Surrogate-model predictions for real and hypothetical materials.

We ran ML-r2SCAN+U+rVV10 on Cs2LiCrI6 (P-3m1) and found that its energy separation to the next valence band of the same spin is 0.030 eV.
When Rh2Cu3 (P4/m) is calculated with ML-r2SCAN, the elastic modulus is 193 GPa.
We ran ML-r2SCAN+U+rVV10 and HSE06 on Fe(TaH)2 (P-3m1) and found that its high-frequency polarizability α∞ is 11.3 Å³ per formula unit.
We ran ML-r2SCAN on Mn2Ga6Ni9As4 (P2/m) and found that its degree of spin polarization of the current is 19 %.